Output of a DFT surrogate for known or invented materials:

| Formula | Symmetry | Theory | Result |
|---|---|---|---|
| Mg3ScN3(111) surface | Pmma | ML-DFT-r2SCAN | valence band maximum below the vacuum level 3.4 eV |
| Si(001) covered by Sc5Si3, with Zn segregation | - | ML-DFT-r2SCAN | γ_int 0.7 J/m² |